Machine-learning estimates for possibly hypothetical materials (not first-principles results)

When the NbPtSi/GaAs(001) interface is calculated with ML-r²SCAN with HSE06 band edges (remark: this method failed a lab check), the n-SBH is 0.71 eV.
We ran ML-r2SCAN on Zn$_2$SnNF$_9$ [P4/n, no. 85] (300 K) and found that its monoisotopic lattice thermal conductivity is 1.31 W m⁻¹ K⁻¹.
We ran ML-r²SCAN+rVV10 on Pt(CH$_3$)$_2$F$_2$ [P$\bar{1}$, no. 2] and found that its effective mass of holes is 2.65 m₀.
We ran ML-r2SCAN on ordered HgTe$_{0.2}$Se$_{0.8}$ [I$\bar{4}$m2, no. 119] and found that its G-modulus is 13.4 GPa.
When ZrCu$_4$Ag(100) surface [F$\bar{4}$3m, no. 216] is calculated with ML-r2SCAN, the DFT-r2SCAN OH adsorption energy is -1.74 eV.
We ran ML-HSE06 with spin–orbit coupling on a Ga$_{0.375}$In$_{0.625}$As/In$_{0.5625}$Al$_{0.4375}$As$_{0.5625}$P$_{0.4375}$ heterostructure grown on InP(110) (remark: this method failed a lab check) and found that its band offset VBM(In$_{0.625}$Ga$_{0.375}$As) − VBM(In$_{0.5625}$Al$_{0.4375}$As$_{0.5625}$P$_{0.4375}$) is 0.41 eV.
We ran ML-r²SCAN+rVV10 with HSE06 band edges on BaSrTi$_2$O$_6$(100) [perovskite (110)]/t-ZrO$_2$(100) and found that its band offset VBM(BaSrTi$_2$O$_6$) − VBM(ZrO$_2$) is 0.36 eV.
When CaGa$_9$Co$_3$Rh$_2$(010) surface [C2/m, no. 12] is calculated with ML-r2SCAN, the WF is 4.21 eV.
When BiLa$_8$W$_3$ [P3m1, no. 156] is calculated with ML-r2SCAN, the ω$_p$ is 1.69 eV.
When the (Pb_Zn + Zn_Pb) defect complex in ZnPbO$_3$ [R$\bar{3}$, no. 148] (charge: 0) is calculated with ML-r2SCAN, the site-exchange energy for two neighboring atoms is 0.82 eV.
When Ca$_3$Cu$_2$Ge$_3$O$_{12}$ [I4/mmm, no. 139] is calculated with ML-r²SCAN+rVV10, the effective mass of holes is 5.1 m₀.
When amorphous tin silicon boron oxynitride (Si/(Sn+Si+B) = 0.18, B/(Sn+Si+B) = 0.03, N/(N+O) = 0.39) is calculated with ML-r²SCAN+rVV10 (remark: a learned potential made the glass), the mass per unit volume is 5.81 g/cm³.
When In0.3125Ga0.6875As0.375P0.625/ZnSe on GaAs(001) is calculated with ML-HSE06 with spin–orbit coupling (remark: this method failed a lab check), the band offset VBM(In$_{0.3125}$Ga$_{0.6875}$As$_{0.375}$P$_{0.625}$) − VBM(ZnSe) is 0.65 eV.
When amorphous La$_{0.45}$Hf$_{0.32}$Zr$_{0.23}$O$_{1.78}$ is calculated with ML-r²SCAN+rVV10 (remark: a learned potential made the glass), the mass per unit volume is 7.01 g/cm³.
When Li$_4$ZrRuO$_6$ [C2, no. 5] (300 K) is calculated with ML-r2SCAN, the monoisotopic lattice thermal conductivity is 2.79 W m⁻¹ K⁻¹.
We ran ML-r²SCAN+rVV10 with HSE06 band edges on oxygen-site chlorine in Mo$_2$SeO$_3$ [P3m1, no. 156] (growth conditions giving the lowest defect formation energy) (remark: further charges may be stable) and found that its formation energy ΔE$_f$ with the Fermi level at the center of the bandgap is 1.98 eV.
When Ta(110) on top of Zr-terminated Zr$_2$SnC(0001) (211 MAX type) is calculated with ML-r²SCAN+rVV10 (remark: this method failed a lab check), the work of separation is 4.32 J/m².
When Nb(110) on top of WSi$_2$(101) (molybdenum disilicide type) is calculated with ML-r²SCAN+rVV10 (remark: this method failed a lab check), the work of separation is 4.33 J/m².
We ran ML-r²SCAN+rVV10 on lithium hexachloroiridate(IV) [R-3, No. 148] and found that its G-modulus is 11.9 GPa.
When a-HfO$_2$ with a crystalline IrTiC$_2$ overlayer, with 2 interfacial O atoms per nm² is calculated with ML-r2SCAN (remark: a learned potential made the glass; this method failed a lab check), the WF_eff is 4.49 eV.
We ran ML-HSEsol on Tl$_4$SiSe$_4$ [I2$_1$2$_1$2$_1$, no. 24] and found that its optical dielectric constant is 8.4.
We ran ML-r²SCAN with hybrid band edges on a Ge channel with an a-Ta$_{0.9}$Ti$_{0.1}$O$_{2.45}$ dielectric (remark: a learned potential made the glass; this method failed a lab check) and found that its conduction band offset (Ta$_{0.9}$Ti$_{0.1}$O$_{2.45}$ relative to Ge) is 1.53 eV.
We ran ML-r2SCAN on ScGaS$_3$(10$\bar{1}$1) surface [P31c, no. 159] (from the bulk band edges) and found that its VBM depth below vacuum is 6.26 eV.
We ran ML-PBE0 on SrGa$_2$O$_4$ [Cmcm, no. 63] and found that its ε(0) is 23.4.